Surrogate-model predictions

Q: What does ML-estimated HSE06 give for a K_i interstitial beside substitutional oxygen on the carbon sublattice in 4H-SiC (remark: shallow levels aren't counted)?
A: The location of ε(+3/+2) above the valence band edge is 1.15 eV.

Task: estimate the ML-HSE06 result for the Li-on-Hf substitution next to Si on the Hf sublattice in monoclinic HfO2.
Answer: binding energy associated with Li_Hf(-3) + Si_Hf(0) → Li_Hf–Si_Hf(-3) 1.01 eV